Formula; Symmetry; System; Method; Remark; Result
TiNi2Ga on AlAs(001); -; -; ML-r²SCAN; -; interface energy 0.84 J/m2
orthorhombic Cd5Ni8AgIr7Pt2; Amm2; (001) face; ML-RPBE; -; E_ads of OOH (RPBE) 3.94 eV
amorphous Sb51Sc49 oxide; -; -; ML-r²SCAN; a learned potential made the glass; formation energy -2.57 eV atom⁻¹
monolayer InSe on Cr(100); -; -; ML-r2SCAN+rVV10; -; work of adhesion W_adh for rigid separation 5.02 J/m2
orthorhombic Ca2ScInO5; Cmc21; -; ML-r2SCAN+rVV10; -; formation enthalpy -3.03 eV atom⁻¹
amorphous Se0.66Sb0.23S0.08Ge0.03; -; -; ML-r²SCAN; a learned potential made the glass; static dielectric constant ε_0 18.1
Ag2HgSiS4; Pc; Ag vacancy; ML-HSE; further charges may be stable; acceptor level (0/1-) above E_v 0.08 eV
amorphous S0.43Sb0.36Te0.11Ge0.1; -; -; ML-r2SCAN+D3; a learned potential made the glass; formation energy -0.13 eV atom⁻¹